These calculated values have been blurred a little, so none is exact

crystal; case; functional; remark; result
wurtzite AlN; complex of Be replacing an Al atom and a Be_Al substitution; approximate HSE06; the host may rearrange around Be_Al–Be_Al(+1); binding energy for Be_Al(0) + Be_Al(0) + h⁺ → Be_Al–Be_Al(+1) 1.2 eV
zinc-blende GaAs; 1NN complex of a single S atom replacing As with a single Ga vacancy; approximate HSE06; v_Ga can rearrange into a lower defect; neutral complex dissociation energy 2.08 eV